Values estimated by a neural network for possibly hypothetical materials

We ran ML-r²SCAN on trigonal Al2 Cu3 Hf2 Pd1 (P3m1) and found that its interband part of Im ε(ω) at a photon energy of 0.75 eV is 28.7. When monoclinic Au4 Cu5 Pd1 (Pm) is calculated with ML-r²SCAN, the K/μ is 4.26.